At the ML-DFT-HSE06 level, La3TiSbS7 (#1) shows an estimated band gap of 1.3 eV.
According to ML-DFT-HSE06, Mg2Zn5Cd10Hg3Te20 (P3) has an estimated band gap of 1.5 eV.
According to ML-DFT-HSE06, magnesium nickel cadmium sulfide (Mg2NiCdS4) (#25) has an estimated band gap of 2.3 eV.
According to ML-GW (G0W0 from r2SCAN), BiCrO3 (Pnma) has an estimated band gap of 2.8 eV.
At the ML-DFT-HSE06 level, rubidium silver thallium fluoride (Rb2AgTlF6) (#225) shows an estimated band gap of 1.8 eV.
According to ML-DFT-HSE06, magnesium cobalt zinc oxide (Mg6CoZnO8) (#123) has an estimated band gap of 4.3 eV.
According to ML-DFT-HSE06, barium lutetium copper oxide (BaLuCuO3) (#63) has an estimated band gap of 3.6 eV.
According to ML-DFT-HSE06, magnesium zinc titanium fluoride (Mg8ZnTi7F48) (#148) has an estimated band gap of 3.3 eV.
At the ML-DFT-HSE06 level, C31H34Cu3O6N3 (#1) shows an estimated band gap of 3.1 eV.
At the ML-DFT-HSE06 level, K6InTe4I (P63mc) shows an estimated band gap of 2.6 eV.
According to ML-DFT-HSE06, Pb15H16N2O (#9) has an estimated band gap of 0.7 eV.
At the ML-DFT-HSE06 level, BaCr2F6 (C2/m) shows an estimated band gap of 3.9 eV.